Properties predicted by machine learning for materials that may not exist (not simulated directly)

According to ML-hybrid DFT (HSE06), non-crystalline GaSbTeS (atomic ratio Ga:Sb:Te:S = 21:13:33:33) (remark: a learned potential made the glass) has an estimated E_g (without band tails) of 1.66 eV.

According to ML-hybrid DFT (HSE06), non-crystalline Si–Y–Sc–O (28.8 at.% Si, 3.4 at.% Y, 2.1 at.% Sc and 65.8 at.% O) (remark: a learned potential made the glass) has an estimated electronic gap counting tail states of 6.01 eV.

At the ML-hybrid DFT (HSE06) level, non-crystalline GeSiAsSeS (atomic ratio Ge:Si:As:Se:S = 23:8:28:17:24) (remark: a learned potential made the glass) shows an estimated E_g (without band tails) of 2.03 eV.

At the ML-hybrid DFT (HSE06) level, non-crystalline AsS (atomic ratio As:S = 29:71) (remark: a learned potential made the glass) shows an estimated E_g (without band tails) of 2.80 eV.

According to ML-hybrid DFT (HSE06), non-crystalline Si–Y–O (29.9 at.% Si, 4.1 at.% Y and 66 at.% O) (remark: a learned potential made the glass) has an estimated electronic gap counting tail states of 6.11 eV.

According to ML-hybrid DFT (HSE06), non-crystalline GeAsS (atomic ratio Ge:As:S = 13:19:68) (remark: a learned potential made the glass) has an estimated E_g (without band tails) of 3.00 eV.

At the ML-DFT (r2SCAN) level, non-crystalline Si–Ti–O–N (27.5 at.% Si, 9.7 at.% Ti, 39.6 at.% O and 23.2 at.% N) (remark: a learned potential made the glass) shows an estimated electronic gap counting tail states of 1.93 eV.

According to ML-hybrid DFT (HSE06), non-crystalline Si–Ti–Y–O–N (18.4 at.% Si, 11.9 at.% Ti, 8.1 at.% Y, 39.4 at.% O and 22.2 at.% N) (remark: a learned potential made the glass) has an estimated electronic gap counting tail states of 3.24 eV.

According to ML-DFT (r2SCAN), amorphous Ge72Sc14Al14 oxynitride with 34% N (remark: a learned potential made the glass) has an estimated electronic gap counting tail states of 2.83 eV.

At the ML-hybrid DFT (HSE06) level, amorphous Al48Si38La14 oxide (remark: a learned potential made the glass) shows an estimated electronic gap counting tail states of 5.57 eV.

According to ML-hybrid DFT (HSE06), non-crystalline Si–Al–O (27.6 at.% Si, 6.9 at.% Al and 65.5 at.% O) (remark: a learned potential made the glass) has an estimated electronic gap counting tail states of 6.10 eV.

According to ML-hybrid DFT (HSE06), non-crystalline Si–Ta–Sr–O (21.8 at.% Si, 7.4 at.% Ta, 4.4 at.% Sr and 66.4 at.% O) (remark: a learned potential made the glass) has an estimated electronic gap counting tail states of 5.13 eV.